In place of calculations or measurements, all entries below give a machine-learned model's estimate of what the named method would yield. Some random noise has been added.

For reference, the ML-estimated r2SCAN relaxed separation work (lower of the values for leaving the impurity on the film or on the substrate) for S-ended 211 MAX-type Ti2SC(0001) coated with W(110), with 4.5 B atoms per square nanometre at the boundary (remark: not checked against measurements) is about 1.23 J/m2.
Applied to Ag(111) on RuO2(110) (rutile structure) with 8.5 O atoms per square nanometre trapped beneath the film (remark: this method has passed no lab check, and failed one on pairs that react), ML-estimated r2SCAN+rVV10 gives the relaxed work of separation (cost per unit area of detaching the film, with the impurity on the more favourable face) as 1.5 J/m2.
Using ML-estimated r2SCAN+rVV10, we find that the work of separation (relaxed separated slabs minus the joined interface, per unit area, with the impurity on its preferred side) for a film of Pd(001) on HfO2(-111) (baddeleyite structure) with Si at a coverage of 3/4 ML at the interface (remark: this method failed a lab check: a work of adhesion's change between two substrates) is 1.56 J/m².
Next is TaRh3 on Si(110) with P occupying one Si site at the interface (remark: an idealized interface), where ML-estimated r2SCAN puts the segregation energy (final minus initial energy as the dopant leaves the semiconductor interior for the best interface site) at -1.0 eV.
